NH₅CrP₃O₁₀ in C2/c by ML-HSE -> ε_∞ 2.58
amorphous Mg₃₈O₁₄H₄₈ (at.%, 1.826 g/cm3) by ML-r2SCAN+rVV10 (remark: a learned potential made the glass) -> ΔE_form -1.10 eV/atom
a-Y₀.₈Al₀.₂O₁.₅/GaN gate stack by ML-r2SCAN with hybrid band edges (remark: a learned potential made the glass; this method failed a lab check) -> electron injection barrier 1.60 eV
Pd3Sn on AlSb(110) by ML-r²SCAN -> interfacial energy -0.01 J/m²
TiO₂ in I4₁/amd, niobium-on-titanium substitution (Nb_Ti) by ML-r2SCAN with HSE06 band edges (remark: further charges may be stable) -> (+/0) charge transition level above the VBM 3.65 eV
monolayer SnS2 on TaSe2 by ML-r2SCAN+rVV10 with HSE06 band edges (remark: this method failed a lab check) -> n-type Schottky barrier 0.65 eV
GaMoO3 in P21/m, Ga and Mo on each other's sites, charge: 0 by ML-r2SCAN+U -> defect formation energy E_form of a closely spaced antisite pair 1.92 eV
Sn₆In₃Zr₄Y₈Ge₃ in Pmm2 by ML-HSE -> predicted energy gap 0.00 eV
SnNH₃IF in P1 by ML-r²SCAN -> effective mass of electrons 0.71 m₀
CdMgBr₄ in P3₂21 by ML-r2SCAN+rVV10 -> effective mass of electrons 0.37 m₀
In₂TlRb₃O₆ in C2/m by ML-r²SCAN -> r2SCAN-calculated ε_inf 4.01
Zn2SeS in Pna21 by ML-r2SCAN+rVV10 -> hole effective mass 0.89 m₀
Al₃Pt₂V in P3̄m1 by ML-r²SCAN -> enthalpy of formation -0.89 eV/atom
SrCu5P2 in Cm by ML-r²SCAN -> predicted energy gap 0.00 eV
Na4TlBr5 in Immm by ML-r2SCAN+rVV10 -> hole effective mass 0.73 m₀
amorphous In₇Ge₃S₉₀ (at.%) by ML-r2SCAN with HSE06's shift (remark: a learned potential made the glass; this method failed a lab check) -> predicted Tauc gap 2.20 eV